Q: What does ML-r2SCAN+rVV10 with HSE06 band edges give for Al on Ca's site in Ba2CaAl2P4 (C2/m) (in the growth that favours it most) (remark: further charges may be stable)?
A: The formation energy with Fermi level in mid gap is 0.71 eV.

Q: What does ML-r2SCAN+rVV10 with HSE06 band edges give for the V_Mn defect in FrMnAs (P4/nmm, tetragonal) (at the chemical potential limit most favorable to the defect) (remark: further charges may be stable)?
A: The formation energy with Fermi level in mid gap is 0.84 eV.

Task: estimate the ML-r2SCAN+rVV10 with HSE06 band edges result for the O_Se defect in indium sesquiselenide (Cc, monoclinic) (at the chemical potential limit most favorable to the defect) (remark: further charges may be stable).
Answer: formation energy with Fermi level in mid gap 0.61 eV

Q: What does ML-r2SCAN+rVV10 with HSE06 band edges give for the In_Cd defect in ordered Mg0.4Cd0.6Se (I-4m2, tetragonal) (at the chemical potential limit most favorable to the defect) (remark: further charges may be stable)?
A: The formation energy with Fermi level in mid gap is -0.36 eV.